formula	symmetry	system	theory	remark	result
HfIn5	Cmmm	-	ML-r²SCAN	-	estimated E_g 0.00 eV
In0.0625Al0.875Ga0.0625N/InxAl1−xN (x = 0.0625) interface, pseudomorphic on InN(0001)	-	-	ML-HSE06 with spin–orbit coupling	this method failed a lab check	barrier height for holes going from In0.0625Al0.875Ga0.0625N to In0.0625Al0.9375N 0.05 eV
amorphous Fe71Si29 oxide	-	-	ML-r2SCAN+rVV10	a learned potential made the glass	elastic modulus 80 GPa
Na2CdTe2	Ibam	Cd_Na–Na_Cd double antisite, charge: 0	ML-r2SCAN+rVV10	-	defect formation energy E_form of a closely spaced antisite pair 0.97 eV
Ti2MnCl6F4	C2/m	-	ML-HSE06	-	estimated E_g 2.88 eV
Na3VO4	P63mc	-	ML-r²SCAN	-	estimated E_g 4.42 eV
NiGa on an a-HfSiO4 substrate	-	-	ML-r²SCAN	a learned potential made the glass	ideal work of separation with unrelaxed surfaces 0.40 J/m²
CsFeAsP	I212121	(110) facet	ML-r2SCAN+rVV10	-	surface energy σ 0.39 J/m²